Estimates, from a fitted model

# ML-estimated band gap [electronvolts]; ML-estimated electronic dielectric constant; ML-estimated volume per atom [Å³/atom]
chromium indium oxide CrIn3O6 is 2.5, 4.27, 11.8
CrBr2.1Cl0.9 is 1.7, 4.38, 25
BaCu2Ge0.27Sn0.73Se4 is 1.6, 7.3, 26
BaNiSeF is 1.4, 5.7, 19.8
Rb2Tb2TlFeSe6 is 1.2, 5.8, 29
Sn0.08Te0.06Pb0.94Se0.92 is 0.16, 25.0, 29
BeCdO2 is 3.5, 3.86, 10.2
thallium indium selenide TlInSe3 is 1.4, 8.2, 28
Sb3BrO4 is 2.9, 4.97, 19.2
Bi3InGe2Se8 is 0.73, 16.8, 26
HfAsN3 is 2.6, 6.5, 12.2
Zr0.5Sn0.5SiO4 is 5.5, 3.39, 11.6
Ba4Sb3Se6S2Cl is 1.6, 6.8, 30
Ag3Mg2Al3S8 (space group F-43m) is 3.3, 4.66, 21
rubidium sodium yttrium bromide Rb2NaYBr6 is 5.3, 2.83, 35
NdAsSe is 0.9, 13.8, 24
Na0.03Ti0.97O2 is 3.2, 5.7, 11.1
DyNi3Te4Cl is 0.57, 12.1, 23
Bi2Se1.91S1.09 is 0.40, 18.9, 27
Ag3TeHO4 is 2.6, 4.79, 14.1
NdNbS3.6Te0.4 is 1.1, 9.7, 23
ZnSiAg2Se4 is 2.4, 6.5, 24
ZnAsS3 is 2.4, 6.7, 22
LaRbGeSe4 is 2.5, 5.5, 31